Note: every value here is a machine-learned estimate of the named method's result; none was calculated or measured. Some random noise has been added.

Result for the 1NN complex of the Na_i defect with Pt on the Ge sublattice in SiGe, ordered as zinc blende (the real alloy is random), ML-HSE06 level, neutral binding energy (referenced to the two isolated neutral defects, positive if pairing is favoured): 1.34 eV.
Turning to the defect in germanium made by adding the Zr_i defect to a vacant site bordered by one S in substitutional positions, the ML-HSE06 neutral-interstitial binding energy amounts to about 3.37 eV.
ML-HSE06 puts the neutral-state binding energy for SiGe with Cr on the Ge sublattice sitting right next to the Ni interstitial at 1.5 eV.
Applied to the nearest-neighbour configuration of Pd at a site normally held by Si and the F_i defect in SiGe, ML-HSE06 gives the pair binding strength (energy by which the neutral pair lies below its separate neutral constituents) as 0.7 eV.
Modelling silicon containing substitutional B on the Si site and an interstitial Al atom as nearest neighbours with ML-HSE06, one finds that the complex binding energy (sum of the two neutral formation energies minus that of the neutral pair) is about 1.93 eV.
In ML-HSE06, the pairwise binding energy associated with Al on the Si sublattice and the Pd_i defect side by side in Si (remark: all defects neutral) is 1.7 eV.
Q: What is the ML-HSE06 neutral-pair binding energy for the V_Si defect as a nearest neighbour of the O_Ge substitutional defect in SiGe, ordered as zinc blende (the real alloy is random)? A: 2.0 eV.
For the pair binding energy (neutral charge states, negative if unbound) for one Hf atom in place of a host Ge atom immediately neighbouring one Al atom in place of a host Si atom in SiGe, ordered as zinc blende (the real alloy is random), the ML-HSE06 value is about 0.1 eV.
Turning to substitutional Ga on the Ge site and Zr on the Ge sublattice on neighbouring sites in SiGe (F-43m), the ML-HSE06 pair dissociation energy (energy needed to split the neutral pair into isolated neutral defects) amounts to 0.5 eV.
ML-HSE06 predicts the interstitial detachment energy (cost of moving the added interstitial far from the cluster, all species neutral) for an extra Cl atom between lattice sites held at a monovacancy with four Sb substituted in its first shell in Ge (Fd-3m) to be 0.9 eV.
The ML-HSE06 value of the attachment energy (one extra neutral interstitial joining a neutral cluster, positive if bound) for germanium containing the Cu_i defect attached to the vacancy-dopant cluster MgV is 3.03 eV.
The value we adopt for the ML-HSE06 full dissociation energy (cost of separating the cluster into a vacancy and individual dopants, all neutral) of a vacant site bordered by two C and one Bi in substitutional positions in germanium is 2.40 eV.
We report the ML-HSE06 defect binding energy (pair and separate parts all uncharged, positive means bound) for the nearest-neighbour pair of Nb at a site normally held by Ge and one Cu atom in an interstitial position in SiGe as about 1.09 eV.
We consider Ru at an interstitial site in the first coordination shell of one Ta atom in place of a host Ge atom in SiGe, ordered as zinc blende (the real alloy is random) (remark: all defects neutral), for which the ML-HSE06 pair binding energy is 1.6 eV.
